Estimates for ideal, clean interfaces

With ML-r²SCAN+rVV10, we obtain for a film of rock-salt ThP(100) on α-Pt2Si(100) a work per unit area to separate the interface into two free surfaces of 2.25 J/m². With ML-r²SCAN+rVV10, we obtain for a film of trigonal Ag2BaS2(0001) on tetragonal Bi2O2Se(101) a work per unit area to separate the interface into two free surfaces of 0.73 J/m². Calculations on Pnma GeS(001) on Fd-3m Gd2Ti2O7(110) with ML-r²SCAN+rVV10 yield a work per unit area to separate the interface into two free surfaces of 0.59 J/m². With ML-r²SCAN+rVV10, we obtain for Pm-3m ScPt(110) on P4/mmm PdHg(111) a work per unit area to separate the interface into two free surfaces of 2.7 J/m². Calculations on a film of cubic LaSn3(110) on C15 YPt2(110) with ML-r²SCAN+rVV10 yield a work per unit area to separate the interface into two free surfaces of 2.5 J/m². With ML-r²SCAN+rVV10, we obtain for a film of cubic PtSn2(110) on cubic BaF2(110) (remark: this method failed a lab check: work of separation) a work per unit area to separate the interface into two free surfaces of 0.57 J/m². With ML-r²SCAN+rVV10, we obtain for a film of fcc Pd(110) on orthorhombic YF3(101) (remark: this method failed a lab check: work of separation) a work per unit area to separate the interface into two free surfaces of 0.54 J/m². With ML-r²SCAN+rVV10, we obtain for a film of tetragonal YSi2(101) on cubic Xe(111) (remark: this method failed a lab check: work of separation) a work per unit area to separate the interface into two free surfaces of 0.22 J/m². With ML-r²SCAN+rVV10, we obtain for a film of hexagonal Nb5N6(10-10) on orthorhombic HfSi(210) a work per unit area to separate the interface into two free surfaces of 3.31 J/m². With ML-r²SCAN+rVV10, we obtain for a film of C49 ZrSi2(001) on tetragonal CaMoO4(001) (remark: this method failed a lab check: work of separation) a work per unit area to separate the interface into two free surfaces of 0.95 J/m². With ML-r²SCAN+rVV10, we obtain for Pm-3m HfRu(110) on R-3m LiPb(01-12) a work per unit area to separate the interface into two free surfaces of 2.05 J/m². With ML-r²SCAN+rVV10, we obtain for I41/amd Mo2N(001) on P-6m2 ZrTe(10-10) a work per unit area to separate the interface into two free surfaces of 1.34 J/m². With ML-r²SCAN+rVV10, we obtain for a film of C15 HfMo2(110) on hexagonal Ru7B3(11-20) a work per unit area to separate the interface into two free surfaces of 5.7 J/m². With ML-r²SCAN+rVV10, we obtain for a film of orthorhombic K2PtS2(001) on hexagonal CdSe(11-20) a work per unit area to separate the interface into two free surfaces of 0.27 J/m². Calculations on a V(110) coating on TaN-terminated Ta2N(11−21) with ML-r²SCAN+rVV10 (remark: this method has passed no lab check, and failed one on pairs that react) yield a reversible work per unit area to separate the interface into two free surfaces of 4.62 J/m². Calculations on a film of cubic AuZn(110) on tetragonal Hf2Si(001) with ML-r²SCAN+rVV10 yield a work per unit area to separate the interface into two free surfaces of 3.82 J/m². Calculations on a film of hexagonal TaB2(0001) on rhombohedral SrSn2As2(0001) with ML-r²SCAN+rVV10 yield a work per unit area to separate the interface into two free surfaces of 1.89 J/m². Calculations on a film of β-In2S3(001) on cubic SrTiO3(100) with ML-r²SCAN+rVV10 yield a work per unit area to separate the interface into two free surfaces of 1.01 J/m². With ML-r²SCAN+rVV10, we obtain for a film of orthorhombic Cu2GeTe3(010) on tetragonal V8N(100) a work per unit area to separate the interface into two free surfaces of 2.61 J/m². With ML-r²SCAN+rVV10, we obtain for a film of tetragonal Hf3Te2(001) on fcc Cu(100) a work per unit area to separate the interface into two free surfaces of 1.06 J/m². With ML-r²SCAN+rVV10, we obtain for a film of SiC(110) (F-43m) on rhombohedral LaAlO3(10-14) a work per unit area to separate the interface into two free surfaces of 3.22 J/m². Calculations on a film of monoclinic CuAl(10-1) on CaCu5-type YCo5(10-10) with ML-r²SCAN+rVV10 yield a work per unit area to separate the interface into two free surfaces of 4.61 J/m². Calculations on a film of ZrSi2-type HfGe2(010) on cubic IrP3(100) with ML-r²SCAN+rVV10 (remark: this method failed a lab check: work of separation) yield a work per unit area to separate the interface into two free surfaces of 2.55 J/m². With ML-r²SCAN+rVV10, we obtain for a film of β-YSF(0001) on trigonal CaMg2N2(0001) a work per unit area to separate the interface into two free surfaces of 0.97 J/m². Calculations on a V(110) coating on CaO(001) with ML-r²SCAN+rVV10 (remark: this method failed a lab check: a work of adhesion's change between two substrates) yield a reversible work per unit area to separate the interface into two free surfaces of 1.22 J/m². Calculations on Ca(001) on NbSi2(0001) (C40 structure) with ML-r²SCAN+rVV10 (remark: this method has passed no lab check, and failed one on pairs that react) yield a reversible work per unit area to separate the interface into two free surfaces of 1.93 J/m². With ML-r²SCAN+rVV10, we obtain for a film of B2 TbMg(100) on tetragonal Pb2ZrTiO6(110) [perovskite (100)] (remark: this method failed a lab check: work of separation) a work per unit area to separate the interface into two free surfaces of 2.72 J/m². Calculations on Pm-3m TmIn3(111) on P63/mmc K3As(0001) with ML-r²SCAN+rVV10 (remark: this method failed a lab check: work of separation) yield a work per unit area to separate the interface into two free surfaces of 0.63 J/m². With ML-r²SCAN+rVV10, we obtain for a film of tetragonal NbPd3(112) on bcc Ta(110) a work per unit area to separate the interface into two free surfaces of 4.59 J/m². Calculations on a film of C15 YNi2(110) on monoclinic TaAs2(20-1) with ML-r²SCAN+rVV10 yield a work per unit area to separate the interface into two free surfaces of 3.19 J/m². Calculations on a film of α-Pt2Si(101) on hexagonal CdSe(11-20) with ML-r²SCAN+rVV10 (remark: this method failed a lab check: work of separation) yield a work per unit area to separate the interface into two free surfaces of 1.21 J/m². Calculations on a film of δ-NbN(100) on C49 ZrSi2(010) with ML-r²SCAN+rVV10 yield a work per unit area to separate the interface into two free surfaces of 2.52 J/m².